Estimates for ideal, clean interfaces

{"formula": "YbIn(111) on a Nb(110) substrate", "xc": "ML-estimated r²SCAN+rVV10", "work of separation (WoS) [J m-2]": 2.6}
{"formula": "Nb3Si2(100) on a Rh(100) substrate", "xc": "ML-estimated r²SCAN+rVV10", "work of separation (WoS) [J m-2]": 5.4}
{"formula": "TlAgTe(001) on a SrCl2(111) substrate", "xc": "ML-estimated r²SCAN+rVV10", "work of separation (WoS) [J m-2]": 0.2}
{"formula": "Ta(110) on Ta-ended Ta2AlC(0001) (211 MAX structure)", "xc": "ML-estimated r²SCAN+rVV10", "remark": "this method has passed no lab check, and failed one on pairs that react", "interfacial cleavage energy [J m-2]": 5.7}
{"formula": "Fm-3m ScB12(100) on Pnma CaMnO3(010)", "xc": "ML-estimated r²SCAN+rVV10", "remark": "this method failed a lab check: work of separation", "work of separation (WoS) [J m-2]": 3.3}
{"formula": "Bi(0001) on a La2GeI2(0001) substrate", "xc": "ML-estimated r²SCAN+rVV10", "remark": "this method failed a lab check: work of separation", "work of separation (WoS) [J m-2]": 0.3}
{"formula": "HfRu(100) on a CuS(0001) substrate", "xc": "ML-estimated r²SCAN+rVV10", "work of separation (WoS) [J m-2]": 4.7}
{"formula": "TbMg(100) on a Cu(111) substrate", "xc": "ML-estimated r²SCAN+rVV10", "work of separation (WoS) [J m-2]": 2.7}
{"formula": "SrMnO3(100) on a BaZnO2(01-12) substrate", "xc": "ML-estimated r²SCAN+rVV10", "work of separation (WoS) [J m-2]": 1.9}
{"formula": "Ba2ZnAs2(010) on a Ba2SnO4(001) substrate", "xc": "ML-estimated r²SCAN+rVV10", "work of separation (WoS) [J m-2]": 0.5}
{"formula": "MoC(10-10) on a HgI2(001) substrate", "xc": "ML-estimated r²SCAN+rVV10", "remark": "this method failed a lab check: work of separation", "work of separation (WoS) [J m-2]": 0.4}
{"formula": "Cr(111) on a SrCuAs(0001) substrate", "xc": "ML-estimated r²SCAN+rVV10", "remark": "this method failed a lab check: work of separation", "work of separation (WoS) [J m-2]": 1.7}
{"formula": "Ir4Si5(001) on a LaZn5(0001) substrate", "xc": "ML-estimated r²SCAN+rVV10", "work of separation (WoS) [J m-2]": 2.8}
{"formula": "Mo3Si(110) on a KI(110) substrate", "xc": "ML-estimated r²SCAN+rVV10", "remark": "this method failed a lab check: work of separation", "work of separation (WoS) [J m-2]": 1}
{"formula": "MgO(100) on a LaLuO3(100) substrate", "xc": "ML-estimated r²SCAN+rVV10", "work of separation (WoS) [J m-2]": 0.9}
{"formula": "ThNi2(10-10) on a NaInS2(10-11) substrate", "xc": "ML-estimated r²SCAN+rVV10", "remark": "this method failed a lab check: work of separation", "work of separation (WoS) [J m-2]": 1.9}
{"formula": "Im-3m Cr(110) on Fd-3m Lu2Ti2O7(110)", "xc": "ML-estimated r²SCAN+rVV10", "remark": "this method failed a lab check: work of separation", "work of separation (WoS) [J m-2]": 1.5}
{"formula": "Pb(111)/TiO2-terminated SrTiO3(001) (cubic perovskite structure) interface", "xc": "ML-estimated r²SCAN+rVV10", "remark": "this method failed a lab check: a work of adhesion's change between two substrates", "interfacial cleavage energy [J m-2]": 0.6}
{"formula": "MgCN2(11-20) on a K2HgO2(110) substrate", "xc": "ML-estimated r²SCAN+rVV10", "work of separation (WoS) [J m-2]": 0.7}
{"formula": "Zr2InN(10-10) on an Ag2F(01-11) substrate", "xc": "ML-estimated r²SCAN+rVV10", "work of separation (WoS) [J m-2]": 2.1}
{"formula": "ZrAl3(101) on a Te(10-10) substrate", "xc": "ML-estimated r²SCAN+rVV10", "remark": "this method failed a lab check: work of separation", "work of separation (WoS) [J m-2]": 1.8}
{"formula": "LaSn3(100) on a TiSe(10-10) substrate", "xc": "ML-estimated r²SCAN+rVV10", "work of separation (WoS) [J m-2]": 1.1}
{"formula": "BaNb4O6(001) on a NbRu(101) substrate", "xc": "ML-estimated r²SCAN+rVV10", "work of separation (WoS) [J m-2]": 2.7}
{"formula": "P4/mmm TiAlN2(001) [rock salt (100)] on Fm-3m Pt(110)", "xc": "ML-estimated r²SCAN+rVV10", "work of separation (WoS) [J m-2]": 4}